Compound, Space group, System, Method, Remark, Result
PdSO4 (palladium sulfate), Cmcm, absolute temperature 300 K, ML-r2SCAN+U, -, median phonon lifetime (heat-carrying modes) 14 ps
CrFO5, C2, -, ML-DFT (r2SCAN), -, m_dh* 14 mₑ
NdCu3AsP, P2/c, -, ML-DFT (r2SCAN), -, reflectance at a wavelength of 633 nm 49 %
Sr2ZnPtO6, C2/m, -, ML-DFT (r2SCAN), -, C11 214 GPa
Pt(001) coating on B-terminated aluminium diboride-structured MgB2(0001), -, -, ML-r2SCAN+rVV10, -, separation between the metal and substrate slabs 1.8 Å
Os4ZnGa6Si, P2, -, ML-HSEsol, -, atomic volume 14 Å³/atom
La3ScAg2, P4mm, -, ML-DFT (r2SCAN), -, θ_Debye 196 K
Mn2Cu3, I4/mmm, -, ML-DFT (r2SCAN), -, C66 96 GPa
Ba2La3Tl2SiIr, Amm2, -, ML-DFT (r2SCAN), -, reflectance at a wavelength of 650 nm 50 %
Sc2Mo3Pd6Pt4C, Pmc21, -, ML-DFT (r2SCAN), -, atomic volume 15 Å³/atom
ScNi4Zn3, I4/mmm, -, ML-DFT (r2SCAN), -, localised surface plasmon Q factor (−ε_1/ε_2) for 633 nm light 0.3
Zn4TiO5, P-6m2, -, ML-r2SCAN+U, -, estimated electronic band gap E_g with SOC included 0.0 eV
La2ZrZn7P3, I-4m2, -, ML-DFT (r2SCAN), -, C11 153 GPa
amorphous Zn36.2W5.4Mg3.1O55.4, -, -, ML-r2SCAN+rVV10, a learned potential made the glass, mean bond length 1.97 Å
RhPt7B3, Cm, -, ML-DFT (r2SCAN), -, "ε″ (interband, 1.5 eV) 26"
Li60Ta11AsO60, C2/m, -, ML-hybrid DFT (HSE06), -, estimated electronic band gap E_g with SOC included 5.1 eV
Ca2MgCu2, Immm, -, ML-DFT (r2SCAN), "probably metallic, and in good metals electrons carry most of the heat", amorphous limit of the lattice thermal conductivity 0.65 W/(m·K)
Fdd2 Au2O3(110) on Pnma SrMgSe2(101), -, -, ML-r2SCAN+rVV10 with HSE06 band edges, -, band offset CBM(Au2O3) − CBM(SrMgSe2) -1.0 eV
Sr2IrAl3, P63/mmc, -, ML-DFT (r2SCAN), -, N(E_F) with SOC 0.51 per eV per atom
FeMnPtGa, I-4m2, -, ML-DFT (r2SCAN), -, reflectance at a wavelength of 450 nm 52 %
Al7Ge2, Amm2, -, ML-DFT (r2SCAN), -, total magnetic moment per atom 0.00 μ_B/atom
Ta4Ni5, I4/mmm, -, ML-DFT (r2SCAN), -, ρλ product along the least favorable axis 23 ×10⁻¹⁶ Ω m²
Ga2TaCl8, P-1, -, ML-r2SCAN+rVV10, -, K/μ 1.8
NaCa4U3O12, P63mc, -, ML-r2SCAN shifted to the HSE06 gap, -, zero-frequency electronic refractive index 1.9